Mg3TeO6 [R-3], (21-34) surface, from the bulk band edges; ML-HSE06; VBM depth below vacuum: 7.49 eV